Neural-network predictions (not first-principles results):

- CuAu (101)/HfSiO4 (100): ML-r2SCAN+rVV10 (remark: this method failed a lab check) work of separation 0.8 J/m²